A fitted model's guesses for known or invented materials:

monoclinic Sr3Fe2Se5 (C2) / ML-r2SCAN+rVV10 / volume 26 Å³ per atom